Rough figures, taken from calculations and perturbed at random

[approximate HSE06] m-hafnium dioxide, N interstitial complexed with a N interstitial (N_i–N_i) (remark: N_i–N_i(+6) may not be converged): transition level above valence band (+6/+4) = 0.17 eV